A fitted model's guesses for known or invented materials (not simulated directly).

[ML-r²SCAN] amorphous SiO2/HfO2 interface modified by an oxide layer of 75 at.% W and 25 at.% Sr on a cation basis (remark: a learned potential made the glass; this method failed a lab check; the HfO2 is largely crystalline): ΔV_th = -0.50 V